Estimates only: a machine-learned model predicted what each named method would give, and no value below is a calculation or measurement. Some random noise has been added.

If surrogate r2SCAN meta-GGA is used for As on a host lattice site at the boundary between Si(001) and a film of RhGe (remark: an idealized interface), the resulting best-site segregation energy is -0.99 eV.
Within surrogate HSE06 hybrid DFT, the binding energy (neutral pair relative to its separate neutral parts, positive if bound) for a complex of an added Hf atom on top of the layer and Na substituting for Mo at nearest-neighbour separation in MoS$_2$ monolayer comes to about 7.0 eV.
When an interface between amorphous CaO and Si(001) containing interstitial Al (remark: an idealized interface; a learned potential made the glass) is treated with surrogate r2SCAN meta-GGA, the dopant segregation energy (positive if the dopant prefers the semiconductor interior to every interface site) is about -0.4 eV.
Surrogate r2SCAN meta-GGA predicts the dopant segregation energy (positive if the dopant prefers the semiconductor interior to every interface site) for the Ti$_2$In$_5$ (relaxed from COD 7222709)/Si(001) heterointerface hosting Sn occupying one Si site (remark: an idealized interface) to be about -1.0 eV.
Surrogate HSE06 hybrid DFT puts the full dissociation energy (cost of separating the cluster into a vacancy and individual dopants, all neutral) for a single SnAs3V defect in diamond cubic Si (Fd-3m) at 5.9 eV.
With surrogate HSE06 hybrid DFT, the binding energy (positive if they attract) (between neutral defects) for Na on Al's site next to interstitial Mo in wurtzite AlN (P63mc) is 6.2 eV.
For the E_bind for neutral pair from neutral constituents (positive if bound) of the La-As pair (La_Si–As_C) in zinc-blende silicon carbide, surrogate HSE06 hybrid DFT yields 1.6 eV.
Q: What is the surrogate r2SCAN meta-GGA segregation energy (best interface site versus semiconductor bulk, negative values favour pile-up) for one Zn atom in place of a host Si atom at the boundary between Si(111) and a film of Y$_5$Ge$_3$ (remark: an idealized interface)? A: about -2.49 eV.
According to surrogate HSE06 hybrid DFT, the binding energy of the complex (isolated defects minus complex) for neutral pair from neutral constituents for the F–Ni complex (F(i)–Ni(i)) in molybdenite (moly disulfide) (No. 194) equals 1.7 eV.
With surrogate HSE06 hybrid DFT, the pairing energy for neutral pair from neutral constituents (> 0 is attractive) for a B–Ni defect pair (B_i–Ni_i) in antiferrodistortive SrTiO3 is 0.62 eV.
Surrogate HSE06 hybrid DFT complex binding energy for neutral pair from neutral constituents (positive if bound) for the (Ga_Al + La_Al) complex in corundum (alumina): 0.5 eV.
The surrogate r2SCAN+rVV10 number for the work of separation (relaxed, with the impurity staying on whichever surface gives the lower energy) of a layer of Cu$_3$Au(111) on a substrate of MgO(001) (rock salt structure) with 3.0e14 S atoms per square centimetre sandwiched between them (remark: this method failed a lab check: a work of adhesion's change between two substrates) is 0.6 J/m².
In the surrogate HSE06 hybrid DFT description of Mg on Si's site next to Sr on N's site in Si2N2O (Cmc21), the binding energy E_b (energy cost of separating the pair) for neutral pair from neutral constituents is 4.3 eV.
For a system consisting of a film of TiN(001) on TaN(001) (rock salt structure) with S at an areal density of 10.4 nm^-2 at the interface (remark: not checked against measurements), the surrogate r2SCAN meta-GGA film-substrate work of separation (including relaxation, with the impurity remaining on the surface where it is more stable) is 0.9 J/m².
